Surrogate-model predictions

{"compound": "TlErS2(0001) with an ErAs(100) overlayer", "method": "ML-predicted r2SCAN+rVV10", "remark": "this method failed a lab check: work of separation", "work of separation per unit area [J/m2]": 0.29}
{"compound": "CuAu(110) with a Nb2Se(001) overlayer", "method": "ML-predicted r2SCAN+rVV10", "work of separation per unit area [J/m2]": 1.51}
{"compound": "Cu2CdSiTe4(001) with a PbSe(100) overlayer", "method": "ML-predicted r2SCAN+rVV10", "work of separation per unit area [J/m2]": 0.51}
{"compound": "cubic ZnS(111)A with a hexagonal BN(0001) overlayer", "method": "ML-predicted r2SCAN+rVV10", "work of separation per unit area [J/m2]": 0.3}
{"compound": "LiCl(100) with a Cu(100) overlayer", "method": "ML-predicted r2SCAN+rVV10", "remark": "this method failed a lab check: work of separation", "work of separation per unit area [J/m2]": 0.43}
{"compound": "TaRu(110) with an IrO2(101) overlayer", "method": "ML-predicted r2SCAN+rVV10", "work of separation per unit area [J/m2]": 5.06}
{"compound": "PdF4(100) with a WN(10-10) overlayer", "method": "ML-predicted r2SCAN+rVV10", "remark": "this method failed a lab check: work of separation", "work of separation per unit area [J/m2]": 1.86}
{"compound": "C2/c YNbO4(010) on P21/m TiS3(001)", "method": "ML-predicted r2SCAN+rVV10", "work of separation per unit area [J/m2]": 0.32}
{"compound": "tetragonal BaTiO3(110) with a WSi2(101) overlayer", "method": "ML-predicted r2SCAN+rVV10", "remark": "this method failed a lab check: work of separation", "work of separation per unit area [J/m2]": 1.61}
{"compound": "C2/m TiO(201) on Pm-3m NiAl(110)", "method": "ML-predicted r2SCAN+rVV10", "work of separation per unit area [J/m2]": 2.32}
{"compound": "Li2CeN2(0001) with a RbTbSe2(11-20) overlayer", "method": "ML-predicted r2SCAN+rVV10", "work of separation per unit area [J/m2]": 0.66}
{"compound": "MgAu(110) with a ScPt(110) overlayer", "method": "ML-predicted r2SCAN+rVV10", "work of separation per unit area [J/m2]": 2.42}
{"compound": "LiAlSi(100) with a SrO(100) overlayer", "method": "ML-predicted r2SCAN+rVV10", "work of separation per unit area [J/m2]": 1.55}
{"compound": "Fd-3m Ge(110) on P-4m2 AlInAs2(100) [zincblende (110)]", "method": "ML-predicted r2SCAN+rVV10", "work of separation per unit area [J/m2]": 1.98}
{"compound": "BaMg2P2(10-11) with a cubic GeTe(100) overlayer", "method": "ML-predicted r2SCAN+rVV10", "work of separation per unit area [J/m2]": 0.76}
{"compound": "ThTe(110) with a HgIn(10-14) overlayer", "method": "ML-predicted r2SCAN+rVV10", "work of separation per unit area [J/m2]": 1.39}
{"compound": "PbTe(111) with a TeO2(100) overlayer", "method": "ML-predicted r2SCAN+rVV10", "work of separation per unit area [J/m2]": 0.8}
{"compound": "Nb5N6(0001) with a WN(0001) overlayer", "method": "ML-predicted r2SCAN+rVV10", "work of separation per unit area [J/m2]": 3.8}
{"compound": "InGaP2(112) [zincblende (110)] with a Ti2GaC(0001) overlayer", "method": "ML-predicted r2SCAN+rVV10", "remark": "this method failed a lab check: work of separation", "work of separation per unit area [J/m2]": 3.25}
{"compound": "TcP3(100) with a Ta(110) overlayer", "method": "ML-predicted r2SCAN+rVV10", "remark": "this method failed a lab check: work of separation", "work of separation per unit area [J/m2]": 4.14}
{"compound": "Na(111) with a MgB2(0001) overlayer", "method": "ML-predicted r2SCAN+rVV10", "work of separation per unit area [J/m2]": 1.92}
{"compound": "PrScO3(100) with a Rh(100) overlayer", "method": "ML-predicted r2SCAN+rVV10", "remark": "this method failed a lab check: work of separation", "work of separation per unit area [J/m2]": 2.13}
{"compound": "Pa-3 PdAs2(110) on I41/amd Sn(101)", "method": "ML-predicted r2SCAN+rVV10", "work of separation per unit area [J/m2]": 1.51}
{"compound": "Ta2Si(211) with a SrHg(100) overlayer", "method": "ML-predicted r2SCAN+rVV10", "work of separation per unit area [J/m2]": 2.15}
{"compound": "LaGaO3(001) with an AlP(110) overlayer", "method": "ML-predicted r2SCAN+rVV10", "work of separation per unit area [J/m2]": 2.07}
{"compound": "Ag(001) deposited on YB2(10−11) (aluminium diboride type)", "method": "ML-predicted r2SCAN+rVV10", "remark": "this method has passed no lab check, and failed one on pairs that react", "interface separation energy [J/m2]": 2.03}
{"compound": "TiSe2(0001) with a Co2MnGa(111) overlayer", "method": "ML-predicted r2SCAN+rVV10", "work of separation per unit area [J/m2]": 1.78}
{"compound": "InP(100) with an InPS4(100) overlayer", "method": "ML-predicted r2SCAN+rVV10", "work of separation per unit area [J/m2]": 1.25}
{"compound": "ferroelectric orthorhombic HfO2(100) with a Na(110) overlayer", "method": "ML-predicted r2SCAN+rVV10", "remark": "this method failed a lab check: work of separation", "work of separation per unit area [J/m2]": 0.86}
{"compound": "GeS(001) with a Bi2Te2S(0001) overlayer", "method": "ML-predicted r2SCAN+rVV10", "work of separation per unit area [J/m2]": 0.22}
{"compound": "V(110) deposited on TiAl-terminated Ti3AlC(001) (antiperovskite type)", "method": "ML-predicted r2SCAN+rVV10", "remark": "this method has passed no lab check, and failed one on pairs that react", "interface separation energy [J/m2]": 3.87}
{"compound": "VB(001) with a CuTe(001) overlayer", "method": "ML-predicted r2SCAN+rVV10", "work of separation per unit area [J/m2]": 1.37}